Machine-learning estimates for known or invented materials

Within ML-r2SCAN, Hf3Ti2Ge3 (P63/mcm) is found to have an estimated band gap of 0.00 eV.

monoclinic AgCaCl3 (C2/m) was studied in ML-r2SCAN, where its estimated band gap equals 3.66 eV.

Within ML-r2SCAN+rVV10, Cr14H12Cl4Sn (C2/c) is found to have an estimated band gap of 0.04 eV.

tetragonal sodium gallate (I-42d) was studied in ML-r2SCAN, where its estimated band gap equals 3.53 eV.

Within ML-r2SCAN+rVV10, rhombohedral antimony monoiodide (R-3m) is found to have an estimated band gap of 0.54 eV.

Within ML-r2SCAN+rVV10, triclinic C24H20Cl2N4 (P-1) is found to have an estimated band gap of 2.46 eV.

orthorhombic Ag3Au4Ga (Pmma) was studied in ML-r2SCAN, where its estimated band gap equals 0.00 eV.

orthorhombic S2TeY2 (Pnma) was studied in ML-r2SCAN+rVV10, where its estimated band gap equals 0.50 eV.

monoclinic I3LiSr (P21/m) was studied in ML-r2SCAN+rVV10, where its estimated band gap equals 4.24 eV.

monoclinic CoSn3Te (P21) was studied in ML-r2SCAN+rVV10, where its estimated band gap equals 0.00 eV.

Within ML-r2SCAN, C15 Ni2Sc is found to have an estimated band gap of 0.00 eV.

Within ML-r2SCAN, triclinic CuS7SnTb3 (P1) (remark: 4f levels left out) is found to have an estimated band gap of 1.79 eV.

Hf13InTe2S9 (I4/mmm) was studied in ML-r2SCAN, where its estimated band gap equals 0.00 eV.

cubic IrMgRhSi (F-43m) was studied in ML-r2SCAN, where its estimated band gap equals 0.00 eV.

Within ML-r2SCAN, orthorhombic F4K2ORu (Pbam) is found to have an estimated band gap of 0.98 eV.

Within ML-r2SCAN, orthorhombic Co2PdZn (Fdd2) is found to have an estimated band gap of 0.00 eV.

Within ML-r2SCAN, tetragonal Al2Pt9Sb (P4/mmm) is found to have an estimated band gap of 0.00 eV.

Ce4TiGa (F-43m) was studied in ML-r2SCAN, where its estimated band gap equals 0.00 eV.

Within ML-r2SCAN, orthorhombic AuCs2Hg (Amm2) is found to have an estimated band gap of 0.00 eV.

orthorhombic Sc4Te3Ti (Cmmm) was studied in ML-r2SCAN+rVV10, where its estimated band gap equals 0.00 eV.

tetragonal B2GaMg2Ni5 (P4/mbm) was studied in ML-r2SCAN, where its estimated band gap equals 0.00 eV.

rhombohedral BiCl6Li2Tl (R-3) was studied in ML-r2SCAN+rVV10, where its estimated band gap equals 3.68 eV.

Within ML-r2SCAN, tetragonal AuIn8Sr2 (P4/mmm) is found to have an estimated band gap of 0.00 eV.

rhombohedral HIr2KO4 (R-3m) was studied in ML-r2SCAN, where its estimated band gap equals 0.53 eV.

Within ML-PBEsol, orthorhombic BHN2Sr (Pca21) is found to have an estimated band gap of 2.36 eV.

tetragonal K2Sb2TaTi (P4mm) was studied in ML-r2SCAN, where its estimated band gap equals 0.00 eV.

tetragonal Al2LiSbTe2 (I-4m2) was studied in ML-r2SCAN+rVV10, where its estimated band gap equals 1.74 eV.

Within ML-optB86b-vdW, rhombohedral Na2S4Sn3 (R-3m) is found to have an estimated band gap of 0.33 eV.

Within ML-r2SCAN, orthorhombic Fe12Ga5SiV6 (Cmmm) is found to have an estimated band gap of 0.00 eV.

Within ML-r2SCAN, monoclinic Be17Ru2 (Cm) is found to have an estimated band gap of 0.00 eV.

tetragonal CuIn6Ni2Se12 (P4/n) was studied in ML-r2SCAN, where its estimated band gap equals 0.08 eV.

Within ML-r2SCAN+rVV10, CaSnTeO6 (Pna21) is found to have an estimated band gap of 2.70 eV.